Neural-network predictions.

ML-r2SCAN+rVV10 run on Ba2In3AuSb4 (P-4m2) finished: σ_abs/V for a small spherical nanoparticle in water at λ = 400–700 nm = 13.8 μm²/μm³
ML-DFT (r2SCAN) run on Y3Os4Si12 (Cmce) finished: Im ε_inter at ħω = 2 eV = 15.7
ML-DFT (r2SCAN) run on C38H38O4 (P1) finished: binding energy of the hole polaron = 139 meV
ML-r2SCAN+U run on Y3Mn2Zn3Ni5O18 (P21) finished: lattice vibrational free energy at 1000 K = -205 meV/atom